Estimates, from a fitted model

Columns: ML-estimated energy gap [electronvolts]; ML-estimated thermal conductivity κ [W m⁻¹ K⁻¹]; ML-estimated dielectric constant ε_∞
InO0.35Te0.35H1.6, 1.72 1.85 6.2
Lu2NCl3, 3.53 3.03 3.78
CuNb2PS10, 1.49 2.19 6.4
silver selenide AgSe, 0.82 2.35 10.7
Sn2SbS1.9Se0.1I3, 1.60 0.53 8.6
Ba2MnGe2S6O, 3.15 1.09 4.44
potassium samarium selenide KSmSe2, 2.95 2.55 5.1
Na2Zn(SiSe3)2, 2.96 0.93 4.89
KGeAsSe5, 1.81 0.78 6.4
Cs9Tb6ScSBr28, 3.92 0.425 3.18
cesium potassium oxide Cs1.84K0.16O, 1.80 0.78 3.89
Hg2SiTe2O2 (P21/m, no. 11), 1.66 0.90 7.6
Tl4GeTe3, 0.35 0.472 20.7
Re0.99Ti0.01Te2Cl12, 1.78 0.81 4.44
ZnTeSe, 1.27 1.32 11.8
GaAs0.34Sb0.66, 0.71 11.9 13.5